ML-DFT-HSE06 gives KSbOBr2Cl2 in C2, No. 5 a predicted bandgap of 2.77 eV.

ML-DFT-HSE06 predicts that CaCd2GeO6 in R-3m, No. 166 has a predicted bandgap of 2.13 eV.

ML-DFT-HSE06 predicts that Tl3Fr2Br5 in C2/m, No. 12 has a predicted bandgap of 3.55 eV.

ML-DD-r2SCANH with spin-orbit coupling predicts that WGa2N4 in P2_1, No. 4 has a predicted bandgap of 3.59 eV.